- AlGa3Ge3O12 (Cm, #8), V_{O} defect: ML-r²SCAN with HSE06 band edges (remark: further charges may be stable) (0/-) charge transition level above the VBM 4.44 eV
- Ti5Ga3Al (P6_3/mcm, #193), interstitial Ti (Ti_{i}) diffusion, path: the easiest: ML-r²SCAN on a learned potential's paths migration barrier 0.30 eV
- hexagonal C(0001)/rhombohedral BaTiO3(11-20) interface: ML-r²SCAN+rVV10 (remark: this method failed a lab check) W_sep 0.29 J m⁻²
- melt-quenched amorphous AlMgON (36.2 at.% Al, 5.9 at.% Mg, 53.3 at.% O and 4.6 at.% N): ML-r²SCAN (remark: a learned potential made the glass) formation energy -2.90 eV per atom
- P-3m1 Ba5Nb4O15(0001) on Pnnm FeAs2(001): ML-r²SCAN+rVV10 with HSE06 band edges valence-band edge of Ba5Nb4O15 above that of FeAs2 -2.98 eV
- CrOCl (Pmmn, #59): ML-r²SCAN+U+rVV10 and HSE06 ion-clamped dielectric constant 4.01
- Rb3Ag2PdBr9 (Pmmn, #59): ML-HSE predicted VBM–CBM gap 0.09 eV
- In17Mo3PO36 (P1): ML-HSE ΔE_f -1.68 eV per atom
- Ni2C (210) (Pnnm, #58): ML-r²SCAN electron work function 5.21 eV
- Pd(111)/Bi2Se3 monolayer junction: ML-r²SCAN+rVV10 with HSE06 band edges (remark: this method failed a lab check) Schottky barrier to the conduction band -0.49 eV
- U3Ti3Sn2C7 (R-3m, #166), V_{C}× defect, carbon-rich environment: ML-r²SCAN E_form 0.77 eV
- cubic Si(111)/cubic Li2S(110) interface: ML-r²SCAN+rVV10 with HSE06 band edges valence-band edge of Si above that of Li2S 2.70 eV
- SrAlAsS (Pca21), (010) surface: an ML model of the study of adsorption in HSE06 (starting from r²SCAN's structures) DFT-HSE06 adsorption energy of atomic sulfur -0.06 eV
- C8H14O4 (P2_1/c, #14), O vacancy migration, ion charge: -2, path: the easiest: ML-r²SCAN on a learned potential's paths migration barrier 1.06 eV
- melt-quenched amorphous Pb-H (37 at.% H, balance Pb, 1.953 g/cm3): ML-r²SCAN (remark: a learned potential made the glass) static relative permittivity ε_r 21.4
- V on top of InGaAs2(110): ML-r²SCAN γ_int 0.23 J m⁻²
- YMgSc2Zn2Ag3Te9 (P4/nmm, #129): ML-r²SCAN+rVV10 (remark: without LO-TO splitting) highest optical phonon frequency at Γ 257 1/cm
- Li2Mn2In2FeF15 (I-4, #82), 300 K: ML-r²SCAN+U k_L (no isotope scattering) 1.97 W/(m·K)
- I4/mmm In(001) on Fm-3m LuN(100), fit 2: ML-r²SCAN+rVV10 with HSE06 band edges (remark: this method failed a lab check) Schottky barrier to the conduction band -0.11 eV
- Bi2TaO5 (P2_1/c, #14), 300 K: ML-r²SCAN k_L (no isotope scattering) 1.51 W/(m·K)
- Na5InTe3 (P312), (11-23) surface: ML-r²SCAN+rVV10 valence band maximum below the vacuum level 3.79 eV
- junction between β-Al0.75Ga1.25O3 and β-Al0.5In0.5GaO3 on β-Al0.25Ga1.75O3(001): an ML model of a dielectric-dependent hybrid + spin-orbit coupling (remark: this method failed a lab check) conduction-band edge of β-Al0.5In0.5GaO3 above that of β-Al0.75Ga1.25O3 -0.71 eV
- K14Hf7Ag18Se29S (C2, #5): ML-r²SCAN+rVV10 conduction-band effective mass 0.51 m₀
- ErPt2 on top of ZnTe(001): ML-r²SCAN γ_int 0.39 J m⁻²
- melt-quenched amorphous silicon boron tungsten oxide (B/(Si+B+W) = 0.38, W/(Si+B+W) = 0.05): ML-r²SCAN+rVV10 (remark: a learned potential made the glass) formation energy -2.78 eV per atom
- K3Eu2In3PbCl18 (P2_1/c, #14): ML-r²SCAN+rVV10 conduction-band effective mass 0.79 m₀
- amorphous Al79Sr21 oxide: ML-r²SCAN with HSE06's shift (remark: a learned potential made the glass; this method failed a lab check) predicted Tauc bandgap E_g 5.40 eV
- Ba2ZnGeTeS3 (Cm, #8): ML-r²SCAN (remark: without LO-TO splitting) highest optical phonon frequency at Γ 333 1/cm
- Na4Zr3O8 (P4_132, #213): ML-HSE ion-clamped dielectric constant 3.20
- ordered Cd0.75Zn0.25Te (P-43m, #215), Te_{Cd} defect: ML-HSE (remark: further charges may be stable) (+/0) charge transition level above the VBM 0.48 eV
- CsSiCSF13 (P-1, #2), temperature: 300: ML-r²SCAN average lattice thermal conductivity κ_L at room temperature without isotope scattering (Boltzmann transport equation, r2SCAN) 0.55 W/(m·K)
- CaAg2GeTeS3 (P-1, #2): ML-HSE predicted VBM–CBM gap 1.39 eV